Machine-learning estimates, not calculations

With ML-predicted HSE, we obtain for the Mg-Pd pair ($\mathrm{Mg_{Si}}$–$\mathrm{Pd_{Si}}$) in c-elemental silicon an association energy (E$_{F}$ at midgap, energy cost of separating the pair) of 2 eV.